Output of a DFT surrogate for possibly hypothetical materials:

At the ML-RPBE level, the (010) surface of Na2PtCuRh2 intermetallic (#66) shows an adsorption energy of CO by RPBE of -1.4 eV.

At the ML-DFT-r2SCAN level, the (110) surface of Zr3Au2Zn4 intermetallic (#12) shows an adsorption energy of S by r2SCAN of -2.9 eV.

At the ML model of the study of adsorption in HSE06+D4 (starting from r²SCAN's structures) level, the (130) surface of calcium zinc phosphide (Ca2ZnP2) (#36) shows an adsorption energy of O by HSE06+D4 of 0.0 eV.

At the ML model of the study of adsorption in HSE06 (starting from r²SCAN's structures) level, the (100) surface of Ba2Mg6Al11Ga4 intermetallic (#4) shows an adsorption energy of NH3 by HSE06 of -0.8 eV.